Approximate values from a learned model for possibly hypothetical materials (not simulated directly)

[ML-r²SCAN] cubic GeV2Se4(100) surface (Fd-3m): vacuum work function = 4.9 eV
[an ML model of the study of a defect (r2SCAN, against HSE06's band edges, with one trapped carrier's self-interaction removed)] tetragonal ZnIn2SiN4 (I-42m), Sn(In) (remark: further charges may be stable): formation energy of the defect with the Fermi level at mid-gap, under growth conditions that favour it = -0.6 eV
[ML-r²SCAN] a-HfSiO4/InPt interface, with 2 interfacial O atoms per nm² (remark: a learned potential made the glass; this method failed a lab check): effective gate work function φ_m,eff = 5.0 eV
[ML-r2SCAN+rVV10 with HSE06 band edges] Sr2MgBiSb (Cmc21), Li on Mg's site, in the growth that favours it most (remark: further charges may be stable): midgap formation energy = 0.2 eV
[ML-HSE] Sr2RhO4 (Pnma): electronic contribution to the dielectric constant = 4.7
[ML-r2SCAN+rVV10] bilayer CuSO3 (remark: this method failed a lab check): separation energy per unit area = 0.29 J/m^2
[ML-r2SCAN, quasi-harmonic to first order] tetragonal NiCaCo4B4 (P4/mmm): average linear CTE at room temperature (r2SCAN) = 8 ppm/K
[ML-r2SCAN+rVV10] triclinic Ge4SeS3 (P-1): effective hole mass = 0.7 m_e